Estimated by a model fitted to DFT

m-HfO2, complex of a single Be interstitial and In substituting for Hf at nearest-neighbour separation by estimated HSE06 (remark: shallow levels aren't counted) => -1/-2 level, VBM-referenced 5.6 eV
MgO in Fm-3m, nearest-neighbour configuration of an extra Ni atom between lattice sites and the C_Mg substitutional defect by estimated HSE06 (remark: shallow levels aren't counted) => E(+2/0) − E_VBM 4.09 eV
monoclinic ZrO2 in P21/c, first-neighbour pair formed by an interstitial Co atom and an extra H atom between lattice sites by estimated HSE06 (remark: shallow levels aren't counted) => transition level above valence band (+4/+3) 1.06 eV
β-Ga2O3, Ga_i defect immediately neighbouring an extra Ga atom between lattice sites by ML-HSE06 (remark: shallow levels aren't counted) => transition level for +2/0 relative to the VBM 4.02 eV
4H-SiC in P63mc, Na in place of one C atom paired with interstitial C by surrogate HSE06 (remark: shallow levels aren't counted) => ε(0/-1) referenced to the valence band edge 2.39 eV
α-Al2O3 in R-3c, first-neighbour pair formed by Ca occupying one Al site and substitutional Be on the Al site by ML-estimated HSE06 (remark: shallow levels aren't counted) => ε(0/-1) referenced to the valence band edge 1.47 eV
quartz-type GeO2, Ta_Ge substitutional defect immediately neighbouring one W atom in place of a host Ge atom by ML-estimated HSE06 (remark: shallow levels aren't counted) => position of the +1/0 level above the VBM 4.91 eV
InGaZnO4 in P2/m, nearest-neighbor pair of La in place of one Ga atom and Al in place of one Zn atom, an ordered alloy by ML-HSE06 (remark: shallow levels aren't counted) => E(+2/+1) − E_VBM 0.05 eV
wurtzite AlN, Fe_Al-Na_i complex by ML-predicted HSE06 (remark: shallow levels aren't counted) => transition level above valence band (+1/0) 2.53 eV
HfZrO4 in Pc, Sc on Zr's site next to interstitial Be, an ordered alloy by ML-HSE06 (remark: shallow levels aren't counted) => -1/-3 ionization level above the VBM 5.44 eV
cubic CaF2, substitutional As on the Ca site with Ga substituting for Ca as its nearest neighbour by ML-estimated HSE06 (remark: shallow levels aren't counted) => E(+2/0) − E_VBM 5.21 eV
beta-Si3N4, silver at a silicon site next to substitutional beryllium on the silicon sublattice by ML-HSE06 (remark: shallow levels aren't counted) => -4/-5 ionization level above the VBM 3.9 eV